Neural-network predictions for possibly hypothetical materials

1. NbNa<sub>3</sub>N<sub>3</sub> (Cc, no. 9): ML-r2SCAN shifted to the HSE06 gap birefringence at a wavelength of 589 nm 0.4
2. Sn<sub>3</sub>GeO<sub>8</sub> (Immm, no. 71), zinc replacing oxygen, growth conditions giving the lowest defect formation energy: ML-r2SCAN with HSE06 band edges (remark: further charges may be stable) defect formation energy at the valence band maximum (q = +2) -2.5 eV
3. MgCr2O7 (P21): ML-r2SCAN+U lowest energy among non-FM spin configurations, referenced to FM -2 meV per magnetic atom
4. Mg3V2O8 (R-3m), Cu on Mg's site, in the growth that favours it most: ML-r2SCAN with HSE06 band edges (remark: further charges may be stable) defect formation energy at the valence band maximum (q = 0) 0.4 eV
5. SrCa4MgZn6Ir4Rh4 (R-3m): ML-r²SCAN optical reflectivity R at 550 nm 56 %
6. Cu<sub>3</sub>FeHf<sub>4</sub> (I4/mmm, no. 139), neutral copper vacancy defect, in the copper-rich limit: ML-r²SCAN unrelaxed defect formation energy 1.3 eV
7. Ac2HPO2 (Pbcm): ML-r²SCAN volume per atom 19 Å3/atom
8. Au<sub>8</sub>Ga<sub>2</sub>Ca<sub>5</sub>Ba<sub>5</sub> (P-3m1, no. 164): ML-r²SCAN abs. cross section per particle volume (small sphere in water, 400–700 nm) 42 μm²/μm³